# ML estimates for materials that may not exist (not simulated directly)

ML-HSE predicts that N on O's site in MgO2 in Pa-3 (remark: further charges may be stable) has a (1−/0) level relative to the valence band maximum of 3.30 eV. ML-HSE gives tetragonal Sr2CaCu2ZnO6 in P4/mmm a predicted energy gap of 2.16 eV.